Surrogate-model predictions

{"formula": "m-HfO2", "case": "O vacancy paired with a Cu interstitial", "xc": "estimated HSE06", "binding energy (positive if they attract) (Fermi level at mid-gap) [eV]": 0.26}
{"formula": "4H-SiC", "case": "Al on Si's site next to H on C's site", "xc": "ML-estimated HSE06", "binding energy of the pair in charge state 0 [eV]": 1.19}
{"formula": "baddeleyite (ZrO2)", "case": "first-neighbour pair formed by one F atom in place of a host O atom and a single Se atom replacing O", "xc": "surrogate HSE06", "complex binding energy with E_F at the host's own trapped hole's level [eV]": -0.43}
{"formula": "zinc-blende AlAs", "case": "-1 state of interstitial P atoms", "xc": "surrogate HSE06", "diffusion barrier [eV]": 1.06}
{"formula": "bixbyite In2O3", "case": "V_In-V_In pair", "xc": "surrogate HSE06", "remark": "shallow levels aren't counted", "+1/0 level, VBM-referenced [eV]": 0.95}
{"formula": "α-Al2O3", "case": "Ni_Al bound to a nearest-neighbour Al vacancy carrying total charge -2", "xc": "ML-estimated r2SCAN", "migration barrier [eV]": 2.49}
{"formula": "wurtzite GaN", "case": "Hf on Ga's site next to interstitial Be", "xc": "ML-HSE06", "remark": "shallow levels aren't counted", "(+3/+1) level measured from the valence band maximum [eV]": 2.84}
{"formula": "diamond cubic Si", "sg": "Fd-3m", "case": "one Pd atom in place of a host Si atom adjacent to the P-on-Si substitution", "xc": "ML-HSE06", "binding energy for P_Si(+1) + Pd_Si(0) → P_Si–Pd_Si(+1) [eV]": 0.54}
{"formula": "C", "sg": "Fd-3m", "case": "N interstitial in the first coordination shell of Ru at a site normally held by C", "xc": "estimated HSE06", "remark": "shallow levels aren't counted", "+1/0 transition level relative to the CBM (downward) [eV]": 1.74}
{"formula": "β-Ga2O3", "case": "F at an interstitial site in the first coordination shell of an extra F atom between lattice sites", "xc": "ML-predicted HSE06", "energy lowering upon pairing, F_i(0) + F_i(+1) → F_i–F_i(+1) [eV]": 0.85}
{"formula": "wurtzite AlN", "sg": "P63mc", "case": "1NN complex of Si at a site normally held by Al with Mn on the Al sublattice", "xc": "ML-estimated HSE06", "stabilization energy of the pair in Mn_Al(-1) + Si_Al(+1) → Mn_Al–Si_Al(0) [eV]": 0.67}
{"formula": "rhombohedral LaAlO3", "case": "Mn_Al substitutional defect next to one Hf atom in place of a host La atom", "xc": "surrogate HSE06", "complex binding energy for total charge +3 [eV]": 0.06}